Machine-learning estimates for materials that may not exist (not calculations)

[ML-HSE06 + SOC] InAs1−xPx (x = 0.25)/Al0.5Ga0.5As0.5625Sb0.4375 heterojunction, coherently strained to (001)-oriented InP (remark: this method failed a lab check): Ev(first layer) - Ev(second layer) = -0.12 eV
[ML-r2SCAN] La2PdIr3Zn4 [P1]: E_f = -0.59 eV per atom